Surrogate-model predictions

C in Fd-3m, Co_C substitution next to a H_i interstitial; ML-HSE06; binding energy at E_F = mid-gap 2.12 eV
cubic BN, Al on B's site next to Nb on B's site; ML-estimated HSE06; energy lowering upon pairing, Al_B(0) + Nb_B(+1) → Al_B–Nb_B(+1) 0.16 eV
4H-SiC, Be on Si's site next to Pt on C's site; ML-HSE06; binding energy for Be_Si(0) + Pt_C(+3) → Be_Si–Pt_C(+3) 3.95 eV
cubic GaSb, nearest-neighbour configuration of a single C atom replacing Sb and interstitial H; estimated HSE06; fixed-charge binding energy (q = 0) 1.33 eV